At the ML-HSE06 level, Co3MnSe4 in Cm shows a predicted Eg of 1.75 eV. At the ML-r2SCAN level, Pt8CrAg13Au2 (010) in No. 8 shows a surface energy γ of 1.33 J m⁻².